Machine-learning estimates, not calculations

Crystal & Functional & Remark & Work of separation [J/m²] \\
\hline
TaGe$_2$ (10-10) [P6$_2$22] grown on ScNi$_2$ (110) [Fd-3m] & surrogate r2SCAN+rVV10 & - & 4.13 \\
KI (100) [Fm-3m] grown on Cu$_3$NbS$_4$ (100) [P-43m] & surrogate r2SCAN+rVV10 & - & 0.5 \\
film of Cu$_3$Au (111) on CrB-type TaB (101) & surrogate r2SCAN+rVV10 & this method has passed no lab check, and failed one on pairs that react & 3.47 \\
Ag(111) on ZnWO4(010) (wolframite structure) & surrogate r2SCAN+rVV10 & this method failed a lab check: a work of adhesion's change between two substrates & 0.62 \\
R-3m CuRhO2(11-20) on R-3m CuInO2(01-12) & surrogate r2SCAN+rVV10 & - & 1.3 \\
Fd-3m Ti2C(100) on Pm-3m LaCd(100) & surrogate r2SCAN+rVV10 & - & 2.03 \\
YPtSb (110) [F-43m] grown on CaIr$_2$P$_2$ (10-10) [P3$_2$21] & surrogate r2SCAN+rVV10 & - & 1.89 \\
film of Ni (111) on anti-anatase-type Mo$_2$N (101) & surrogate r2SCAN+rVV10 & this method has passed no lab check, and failed one on pairs that react & 3.68 \\
KH (110) [Fm-3m] grown on BeTe (110) [F-43m] & surrogate r2SCAN+rVV10 & - & 1.13 \\
film of W (110) on MnP-type PdSi (011) & surrogate r2SCAN+rVV10 & this method has passed no lab check, and failed one on pairs that react & 3.83 \\
Ni$_3$N (10-11) [P6$_3$22] grown on ZnSnSb$_2$ (100) [I-42d] & surrogate r2SCAN+rVV10 & this method failed a lab check: work of separation & 2.47 \\
BiGaO$_3$ (001) [Pcca] grown on Na$_2$HgO$_2$ (001) [I4/mmm] & surrogate r2SCAN+rVV10 & - & 0.4 \\
film of Sc (0001) on CuAl2-type Mo$_2$B (101) & surrogate r2SCAN+rVV10 & this method has passed no lab check, and failed one on pairs that react & 4.15 \\
PdAs$_2$ (100) [Pa-3] grown on SrHBr (001) [P4/nmm] & surrogate r2SCAN+rVV10 & this method failed a lab check: work of separation & 0.47 \\
film of CuAu (101) on Ta-ended aluminium diboride-type TaB$_2$ (0001) & surrogate r2SCAN+rVV10 & this method has passed no lab check, and failed one on pairs that react & 3.99 \\
PdTe (10-10) [P6$_3$/mmc] grown on TiSi$_2$ (001) [Cmcm] & surrogate r2SCAN+rVV10 & - & 1.73 \\